Machine-learning estimates, not calculations

At the surrogate HSE06 level, a complex of one Zn atom in place of a host In atom and B on the In sublattice at nearest-neighbour separation in zinc-blende InP (space group F-43m) shows a binding energy (positive if they attract) (B_In(0) + Zn_In(-1) → B_In–Zn_In(-1)) of -0.05 eV.
At the ML-predicted HSE06 level, Hf on Zn's site next to interstitial Na in crystalline InGaZnO4, with Ga and Zn ordered in rows shows a binding energy for Hf_Zn(+2) + Na_i(+1) → Hf_Zn–Na_i(+3) of -0.6 eV.